ML estimates for materials that may not exist (not simulated directly):

Calculations on SrCo2F6 (P-31m, #162) with ML-r2SCAN+U and HSE06 yield a static dielectric constant κ of 6.3.

Calculations on SrAg2GeTeS3 (P2_1, #4) with ML-r2SCAN and r2SCAN+rVV10 yield a static dielectric constant κ of 13.

Calculations on NaRhO2 (R-3m, #166) with ML-r²SCAN yield a static dielectric constant κ of 9.

Calculations on La2BFeO6 (R-3, #148) with ML-r2SCAN+U and HSE06 yield a static dielectric constant κ of 31.

Calculations on Cs2KZr3TaO14 (P-1, #2) with ML-r²SCAN yield a static dielectric constant κ of 11.

Calculations on CaBi2TiO6 (R3, #146) with ML-r²SCAN yield a static dielectric constant κ of 39.

With ML-r²SCAN, we obtain for LuSc3O6 (R-3m) a static dielectric constant κ of 19.

Calculations on Pm6SnGe2PbSe13 (P-3m1) with ML-r2SCAN and HSE06 yield a static dielectric constant κ of 26.

Calculations on Zr4WMo7O32 (P1) with ML-r²SCAN yield a static dielectric constant κ of 13.

Calculations on CuPO3 (P2_12_12_1, #19) with ML-r²SCAN yield a static dielectric constant κ of 5.5.

Calculations on CdF2 (Pbcn) with ML-r2SCAN+U and HSE06 yield a static dielectric constant κ of 7.

Calculations on FeBO3 (P-1, #2) with ML-r2SCAN+U yield a static dielectric constant κ of 11.